Estimates, from a fitted model

# ML-estimated longitudinal wave velocity [km s⁻¹]; ML-estimated bulk modulus [gigapascals]; ML-estimated melting point [K]; ML-estimated Debye temperature Θ_D [kelvin]
Ce2CS (P63/mmc, no. 194) | 4.66 90 2200 310
YGa2Ge2 | 4.44 77 1000 290
Ba0.92Ni4Sb8.2Sn3.8 | 4.21 79 1100 260
CdSnGeSe5 | 2.97 29.9 940 190
MgGeSb2 | 3.96 49.0 770 230